compound & functional & remark & result \\
\hline
SrSnO$_3$/La$_x$Bi$_{1-x}$GaO$_3$ (x = 0.5) heterojunction, coherently strained to (001)-oriented PbZr$_{0.75}$Sn$_{0.25}$O$_3$ & an ML model of a dielectric-dependent hybrid + spin-orbit coupling & this method failed a lab check & valence band step from La$_{0.5}$Bi$_{0.5}$GaO$_3$ to SrSnO$_3$ -1.1 eV \\
SrHfO$_3$/LaScO$_3$ heterojunction, coherently strained to (001)-oriented AgNbO$_3$ & an ML model of a dielectric-dependent hybrid + spin-orbit coupling & this method failed a lab check & valence band step from LaScO$_3$ to SrHfO$_3$ -0.5 eV \\
Ca$_x$Pb$_{1-x}$ZrO$_3$ (x = 0.5)/SrSn$_x$Ti$_{1-x}$O$_3$ (x = 0.5) heterojunction, coherently strained to (001)-oriented Ba$_{0.5}$Sr$_{0.5}$Zr$_{0.75}$Hf$_{0.25}$O$_3$ & an ML model of a dielectric-dependent hybrid + spin-orbit coupling & this method failed a lab check & valence band step from SrSn$_{0.5}$Ti$_{0.5}$O$_3$ to Ca$_{0.5}$Pb$_{0.5}$ZrO$_3$ 1.0 eV \\
AgTa$_x$Nb$_{1-x}$O$_3$ (x = 0.25)/Ba$_{0.5}$Ca$_{0.5}$Sn$_{0.25}$Ge$_{0.75}$O$_3$ heterojunction, coherently strained to (001)-oriented SrTiO$_3$ & an ML model of a dielectric-dependent hybrid + spin-orbit coupling & this method failed a lab check & valence band step from Ba$_{0.5}$Ca$_{0.5}$Sn$_{0.25}$Ge$_{0.75}$O$_3$ to AgTa$_{0.25}$Nb$_{0.75}$O$_3$ 0.9 eV \\
β-(In$_x$Ga$_{1-x}$)$_2$O$_3$ (x = 0.125)/β-Al$_{1.25}$In$_{0.5}$Ga$_{0.25}$O$_3$ heterojunction, coherently strained to (010)-oriented β-Al$_{0.75}$In$_{0.5}$Ga$_{0.75}$O$_3$ & an ML model of a dielectric-dependent hybrid + spin-orbit coupling & this method failed a lab check & valence band step from β-Al$_{1.25}$In$_{0.5}$Ga$_{0.25}$O$_3$ to β-In$_{0.25}$Ga$_{1.75}$O$_3$ 0.1 eV \\
CaHf$_x$Ti$_{1-x}$O$_3$ (x = 0.25)/CaZr$_x$Sn$_{1-x}$O$_3$ (x = 0.75) heterojunction, coherently strained to (001)-oriented CaZrO$_3$ & an ML model of a dielectric-dependent hybrid + spin-orbit coupling & this method failed a lab check & valence band step from CaZr$_{0.75}$Sn$_{0.25}$O$_3$ to CaHf$_{0.25}$Ti$_{0.75}$O$_3$ 0.6 eV \\
LaGaO$_3$/BaHf$_x$Sn$_{1-x}$O$_3$ (x = 0.75) heterojunction, coherently strained to (001)-oriented BaHf$_{0.5}$Sn$_{0.5}$O$_3$ & an ML model of a dielectric-dependent hybrid + spin-orbit coupling & this method failed a lab check & valence band step from BaHf$_{0.75}$Sn$_{0.25}$O$_3$ to LaGaO$_3$ 0.5 eV \\
β-(Al$_x$Ga$_{1-x}$)$_2$O$_3$ (x = 0.375)/β-AlGaO$_3$ heterojunction, coherently strained to (010)-oriented β-Al$_{1.25}$In$_{0.5}$Ga$_{0.25}$O$_3$ & an ML model of a dielectric-dependent hybrid + spin-orbit coupling & this method failed a lab check & valence band step from β-AlGaO$_3$ to β-Al$_{0.75}$Ga$_{1.25}$O$_3$ 0.0 eV \\
Ba$_x$Sr$_{1-x}$HfO$_3$ (x = 0.5)/La$_x$Bi$_{1-x}$InO$_3$ (x = 0.5) heterojunction, coherently strained to (001)-oriented La$_{0.5}$Bi$_{0.5}$In$_{0.5}$Y$_{0.5}$O$_3$ & an ML model of a dielectric-dependent hybrid + spin-orbit coupling & this method failed a lab check & valence band step from La$_{0.5}$Bi$_{0.5}$InO$_3$ to Ba$_{0.5}$Sr$_{0.5}$HfO$_3$ -1.0 eV \\
CaSnO3/Ba0.5Pb0.5Sn0.25Ti0.75O3 on KTaO3(001) & an ML model of a dielectric-dependent hybrid + spin-orbit coupling & this method failed a lab check & valence band step from Ba$_{0.5}$Pb$_{0.5}$Sn$_{0.25}$Ti$_{0.75}$O$_3$ to CaSnO$_3$ -1.4 eV \\
β-(In$_x$Ga$_{1-x}$)$_2$O$_3$ (x = 0.25)/β-Al$_{1.5}$In$_{0.25}$Ga$_{0.25}$O$_3$ heterojunction, coherently strained to (001)-oriented β-Al$_{0.5}$Ga$_{1.5}$O$_3$ & an ML model of a dielectric-dependent hybrid + spin-orbit coupling & this method failed a lab check & valence band step from β-Al$_{1.5}$In$_{0.25}$Ga$_{0.25}$O$_3$ to β-In$_{0.5}$Ga$_{1.5}$O$_3$ 0.5 eV \\
LaAl0.25Y0.75O3/BiScO3 on LaInO3(001) & an ML model of a dielectric-dependent hybrid + spin-orbit coupling & this method failed a lab check & valence band step from BiScO$_3$ to LaAl$_{0.25}$Y$_{0.75}$O$_3$ -0.7 eV \\
LaBiO3/BiLuO3 on LaInO3(001) & an ML model of a dielectric-dependent hybrid + spin-orbit coupling & this method failed a lab check & valence band step from BiLuO$_3$ to LaBiO$_3$ -0.2 eV \\
K$_x$Ag$_{1-x}$TaO$_3$ (x = 0.5)/KNbO$_3$ heterojunction, coherently strained to (001)-oriented PrScO$_3$ & an ML model of a dielectric-dependent hybrid + spin-orbit coupling & this method failed a lab check & valence band step from KNbO$_3$ to K$_{0.5}$Ag$_{0.5}$TaO$_3$ 0.0 eV \\
Sr$_x$Pb$_{1-x}$SnO$_3$ (x = 0.5)/SrZrO$_3$ heterojunction, coherently strained to (001)-oriented AgNbO$_3$ & an ML model of a dielectric-dependent hybrid + spin-orbit coupling & this method failed a lab check & valence band step from SrZrO$_3$ to Sr$_{0.5}$Pb$_{0.5}$SnO$_3$ 1.0 eV \\
K$_x$Na$_{1-x}$SbO$_3$ (x = 0.5)/AgNbO$_3$ heterojunction, coherently strained to (001)-oriented BaSn$_{0.25}$Ti$_{0.75}$O$_3$ & an ML model of a dielectric-dependent hybrid + spin-orbit coupling & this method failed a lab check & valence band step from AgNbO$_3$ to K$_{0.5}$Na$_{0.5}$SbO$_3$ -1.1 eV \\
PbTiO$_3$/SrHf$_x$Ti$_{1-x}$O$_3$ (x = 0.5) heterojunction, coherently strained to (001)-oriented CaTiO$_3$ & an ML model of a dielectric-dependent hybrid + spin-orbit coupling & this method failed a lab check & valence band step from SrHf$_{0.5}$Ti$_{0.5}$O$_3$ to PbTiO$_3$ 1.5 eV \\
LaAl0.25Lu0.75O3/KNbO3 on PbTiO3(001) & an ML model of a dielectric-dependent hybrid + spin-orbit coupling & this method failed a lab check & valence band step from KNbO$_3$ to LaAl$_{0.25}$Lu$_{0.75}$O$_3$ 0.5 eV \\
LaScO3/Y0.5Bi0.5Al0.25Sc0.75O3 on SrTiO3(001) & an ML model of a dielectric-dependent hybrid + spin-orbit coupling & this method failed a lab check & valence band step from Y$_{0.5}$Bi$_{0.5}$Al$_{0.25}$Sc$_{0.75}$O$_3$ to LaScO$_3$ -1.0 eV \\
Na$_x$Ag$_{1-x}$NbO$_3$ (x = 0.5)/LaAl$_x$Lu$_{1-x}$O$_3$ (x = 0.75) heterojunction, coherently strained to (001)-oriented BaSn$_{0.5}$Ge$_{0.5}$O$_3$ & an ML model of a dielectric-dependent hybrid + spin-orbit coupling & this method failed a lab check & valence band step from LaAl$_{0.75}$Lu$_{0.25}$O$_3$ to Na$_{0.5}$Ag$_{0.5}$NbO$_3$ 0.3 eV \\
LaAl0.25Lu0.75O3/KTa0.5Nb0.5O3 on Ca0.5Pb0.5Zr0.75Ti0.25O3(001) & an ML model of a dielectric-dependent hybrid + spin-orbit coupling & this method failed a lab check & valence band step from KTa$_{0.5}$Nb$_{0.5}$O$_3$ to LaAl$_{0.25}$Lu$_{0.75}$O$_3$ 0.4 eV \\
Ba$_{0.5}$Sr$_{0.5}$Zr$_{0.25}$Sn$_{0.75}$O$_3$/Ba$_x$Sr$_{1-x}$GeO$_3$ (x = 0.5) heterojunction, coherently strained to (001)-oriented KTaO$_3$ & an ML model of a dielectric-dependent hybrid + spin-orbit coupling & this method failed a lab check & valence band step from Ba$_{0.5}$Sr$_{0.5}$GeO$_3$ to Ba$_{0.5}$Sr$_{0.5}$Zr$_{0.25}$Sn$_{0.75}$O$_3$ -0.8 eV \\
La$_x$Y$_{1-x}$ScO$_3$ (x = 0.5)/Ba$_x$Sr$_{1-x}$TiO$_3$ (x = 0.5) heterojunction, coherently strained to (001)-oriented SrTiO$_3$ & an ML model of a dielectric-dependent hybrid + spin-orbit coupling & this method failed a lab check & valence band step from Ba$_{0.5}$Sr$_{0.5}$TiO$_3$ to La$_{0.5}$Y$_{0.5}$ScO$_3$ -0.3 eV \\
Ca$_x$Pb$_{1-x}$HfO$_3$ (x = 0.5)/KTaO$_3$ heterojunction, coherently strained to (001)-oriented SrZrO$_3$ & an ML model of a dielectric-dependent hybrid + spin-orbit coupling & this method failed a lab check & valence band step from KTaO$_3$ to Ca$_{0.5}$Pb$_{0.5}$HfO$_3$ 0.8 eV \\